MoTeCl₂O₂F₄ (Cm) / ML-DFT (r2SCAN) (remark: without LO-TO splitting) / highest zone-center phonon 1077 cm⁻¹
BaNi(BO₃)I (P6̄) / ML-DFT (r2SCAN) (remark: without LO-TO splitting) / highest zone-center phonon 1311 cm⁻¹